According to ML-r2SCAN+rVV10, Ru(0001) on Sb2O3(100) (valentinite structure) (remark: this method failed a lab check) has an equilibrium contact angle of 136 degrees.
According to ML-r2SCAN+rVV10, Pd (001) deposited on N-ended tungsten carbide-type TaN (10−12) (remark: this method failed a lab check) has an equilibrium contact angle of 80 degrees.
According to ML-r2SCAN+rVV10, CoAl (110) deposited on WO3 (−101) (remark: this method failed a lab check) has an equilibrium contact angle of 130 degrees.
According to ML-r2SCAN+rVV10, Ir (111) deposited on TeO2 (100) (remark: this method failed a lab check) has an equilibrium contact angle of 132 degrees.
At the ML-r2SCAN+rVV10 level, Cr (110) deposited on VC (001) (remark: this method failed a lab check) shows an equilibrium contact angle of 85 degrees.
At the ML-r2SCAN+rVV10 level, Al3Sc (111) deposited on WC-ended W2C (110) (remark: this method failed a lab check) shows an equilibrium contact angle of 0 degrees.
At the ML-r2SCAN+rVV10 level, Mg (0001) deposited on Mg-ended MgB2 (0001) (remark: this method failed a lab check) shows an equilibrium contact angle of 4 degrees.
At the ML-r2SCAN+rVV10 level, Rh (111) deposited on TiSi (001) (remark: this method failed a lab check) shows an equilibrium contact angle of 37 degrees.
According to ML-r2SCAN+rVV10, Fe(110) on Ti-ended Ti5Si3(10−11) (Mn5Si3 structure) (remark: this method failed a lab check) has an equilibrium contact angle of 69 degrees.
According to ML-r2SCAN+rVV10, Mo (110) deposited on SrO-ended SrTiO3 (001) (remark: this method failed a lab check) has an equilibrium contact angle of 134 degrees.
According to ML-r2SCAN+rVV10, TiN(001) on B-ended NbB2(0001) (aluminium diboride structure) (remark: this method failed a lab check) has an equilibrium contact angle of 73 degrees.
According to ML-r2SCAN+rVV10, Ni (001) deposited on O-ended PdCoO2 (0001) (remark: this method failed a lab check) has an equilibrium contact angle of 75 degrees.
According to ML-r2SCAN+rVV10, Co (0001) deposited on C-ended W2C (110) (remark: this method failed a lab check) has an equilibrium contact angle of 67 degrees.
At the ML-r2SCAN+rVV10 level, Ni (111) deposited on RuO2 (110) (remark: this method failed a lab check) shows an equilibrium contact angle of 89 degrees.
At the ML-r2SCAN+rVV10 level, Cu (111) deposited on HfSiO4 (101) (remark: this method failed a lab check) shows an equilibrium contact angle of 115 degrees.
According to ML-r2SCAN+rVV10, Zn(0001) on TiO2(100) (rutile structure) (remark: this method failed a lab check) has an equilibrium contact angle of 99 degrees.
At the ML-r2SCAN+rVV10 level, Rh(001) on Y2SiO5(−111) (X2 oxyorthosilicate structure) (remark: this method failed a lab check) shows an equilibrium contact angle of 123 degrees.
At the ML-r2SCAN+rVV10 level, Pt (001) deposited on Li3PO4 (110) (remark: this method failed a lab check) shows an equilibrium contact angle of 136 degrees.
According to ML-r2SCAN+rVV10, Bi (0001) deposited on Y2SiO5 (001) (remark: this method failed a lab check) has an equilibrium contact angle of 68 degrees.
According to ML-r2SCAN+rVV10, La (111) deposited on LaAlO3 (10−14) (remark: this method failed a lab check) has an equilibrium contact angle of 31 degrees.
According to ML-r2SCAN+rVV10, Sb (0001) deposited on Hf-ended SrHfO3 (101) (remark: this method failed a lab check) has an equilibrium contact angle of 56 degrees.
According to ML-r2SCAN+rVV10, Ta (110) deposited on PbO (001) (remark: this method failed a lab check) has an equilibrium contact angle of 131 degrees.
At the ML-r2SCAN+rVV10 level, Co (0001) deposited on Ti-ended PbTiO3 (100) (remark: this method failed a lab check) shows an equilibrium contact angle of 111 degrees.
According to ML-r2SCAN+rVV10, Sn (100) deposited on SrMoO3 (110) (remark: this method failed a lab check) has an equilibrium contact angle of 38 degrees.
At the ML-r2SCAN+rVV10 level, TiN (001) deposited on layered boron nitride-type BN (0001) (remark: this method failed a lab check) shows an equilibrium contact angle of 139 degrees.
At the ML-r2SCAN+rVV10 level, Cd (0001) deposited on Ti-ended Ti2GaC (0001) (remark: this method failed a lab check) shows an equilibrium contact angle of 0 degrees.
At the ML-r2SCAN+rVV10 level, Zn (0001) deposited on LiF (110) (remark: this method failed a lab check) shows an equilibrium contact angle of 106 degrees.
According to ML-r2SCAN+rVV10, Al3Sc (111) deposited on Li3PO4 (110) (remark: this method failed a lab check) has an equilibrium contact angle of 132 degrees.
At the ML-r2SCAN+rVV10 level, Re (0001) deposited on layered boron nitride-type BN (0001) (remark: this method failed a lab check) shows an equilibrium contact angle of 143 degrees.
At the ML-r2SCAN+rVV10 level, CuZn(110) on Li2CO3(001) (zabuyelite structure) (remark: this method failed a lab check) shows an equilibrium contact angle of 142 degrees.
According to ML-r2SCAN+rVV10, Rh (001) deposited on YVO4 (110) (remark: this method failed a lab check) has an equilibrium contact angle of 127 degrees.
At the ML-r2SCAN+rVV10 level, Ag (111) deposited on Nb2O5 (111) (remark: this method failed a lab check) shows an equilibrium contact angle of 119 degrees.